Estimated by a model fitted to DFT

With ML-predicted r²SCAN+rVV10, we obtain for MoSi<sub>2</sub>(101) [I4/mmm] grown on Nb<sub>2</sub>C(201) [Pnma] a work of separation of 4.1 J/m².
With ML-predicted r²SCAN+rVV10, we obtain for P6/mmm ScB2(0001) on P212121 BaGeO3(001) (remark: this method failed a lab check: work of separation) a work of separation of 1.1 J/m².
Calculations on MoTe<sub>2</sub>(0001) [P6<sub>3</sub>/mmc] grown on Sr<sub>2</sub>Ge(001) [Pnma] with ML-predicted r²SCAN+rVV10 yield a work of separation of 0.7 J/m².
Calculations on 4H SiC(11-20) on P2/c InTaO4(010) with ML-predicted r²SCAN+rVV10 yield a work of separation of 3.2 J/m².
Calculations on Pt(111) [Fm-3m] grown on TbTe(100) [Fm-3m] with ML-predicted r²SCAN+rVV10 yield a work of separation of 2.9 J/m².
With ML-predicted r²SCAN+rVV10, we obtain for I4/mcm Ta2B(211) on P-3m1 Tm2O2S(0001) (remark: this method failed a lab check: work of separation) a work of separation of 2.6 J/m².
With ML-predicted r²SCAN+rVV10, we obtain for SrMg(110) [Pm-3m] grown on HfO<sub>2</sub>(100) [P4<sub>2</sub>/nmc] (remark: this method failed a lab check: work of separation) a work of separation of 1.2 J/m².
With ML-predicted r²SCAN+rVV10, we obtain for R-3m LiPb(11-20) on P-62m TaN(10-10) a work of separation of 2.5 J/m².
Calculations on P63/m Ti3Se4(10-10) on P-3m1 Nd2O2Se(0001) with ML-predicted r²SCAN+rVV10 (remark: this method failed a lab check: work of separation) yield a work of separation of 1.1 J/m².
Calculations on Li(100) [Im-3m] grown on TaN(10-11) [P-62m] with ML-predicted r²SCAN+rVV10 yield a work of separation of 2.2 J/m².
Calculations on HfMo<sub>2</sub>(111) [Fd-3m] grown on Sn(101) [I4<sub>1</sub>/amd] with ML-predicted r²SCAN+rVV10 yield a work of separation of 3.7 J/m².
Calculations on Nb<sub>4</sub>O<sub>5</sub>(201) [P4<sub>2</sub>/nmc] grown on Zr(0001) [P6<sub>3</sub>/mmc] with ML-predicted r²SCAN+rVV10 yield a work of separation of 3.4 J/m².